Approximate values from a learned model (not calculations)

tetragonal BaNa₂Ca₂Hf₂O₉ in #119
functional: ML-r²SCAN
predicted least direct gap with spin-orbit coupling: 3.0 eV

tetragonal Hf₃Co₂Ru in #123
functional: ML-r²SCAN
width of hyperbolic range: 0.00 eV

rhombohedral Ca₂Pd₇ in #166
functional: ML-r²SCAN
interband ε2 (1.25 eV): 34

Sr6As3P in P21/c
functional: ML-r2SCAN+rVV10
predicted least direct gap slope with log volume: -1.4 eV

Cu₃Au(111)/Mo₂C(111)
functional: ML-r2SCAN+rVV10
remark: this method failed a lab check
contact angle: 31 degrees

triclinic Sr₄Th₃ZrO₁₂ in #2
functional: ML-r2SCAN shifted to the HSE06 gap
predicted onset above band gap: 0.31 eV

cubic Zr₆Fe₂₃ in #225
functional: ML-r²SCAN
vibrational free energy (1000 K): -340 meV/atom

Cs8BrClO3 in P41212
functional: ML-r2SCAN+rVV10
distance to the next valence band: 0.00 eV